Approximate values: calculated results with some random noise added.

The entry for Li on Zn's site next to interstitial H in zinc-blende ZnSe (F-43m) records the approximate HSE06 E<sub>b</sub> (neutral defects, positive = bound) as about 3.05 eV.
Checked the approximate HSE06 E<sub>b</sub> (neutral defects, positive = bound) for the N<sub>O</sub>–V<sub>O</sub> complex in alpha-Al<sub>2</sub>O<sub>3</sub> and got about 2.11 eV.
Approximate HSE06 E<sub>b</sub> (neutral defects, positive = bound) for the Ge<sub>Si</sub>–Ge<sub>Si</sub> complex in quartz (SiO<sub>2</sub>) (P3<sub>2</sub>21, no. 154): 0.30 eV.
As for the Ag<sub>Zn</sub>–Al<sub>Zn</sub> complex in zincite (ZnO), the E<sub>b</sub> (neutral defects, positive = bound) with approximate HSE06 comes out at about 1.4 eV.
Checked the approximate HSE06 E<sub>b</sub> (neutral defects, positive = bound) for Ba on Hf's site next to interstitial F in monoclinic HfO2 (P21/c) (remark: Ba_Hf–F_i can rearrange into a lower defect; the host may rearrange around Ba_Hf(0); the host may rearrange around F_i(0); F_i can rearrange into a lower defect) and got 1.2 eV.
